Estimated by a model fitted to DFT

orthorhombic YGe3(010) covered by face-centered cubic Pd(100)
functional: estimated r²SCAN+rVV10
ideal work of separation: 4.81 J/m2

layered boron nitride-type BN(0001) with a Ru(0001) overlayer
functional: estimated r²SCAN+rVV10
remark: this method failed its lab check
ideal work of separation: 0.55 J/m2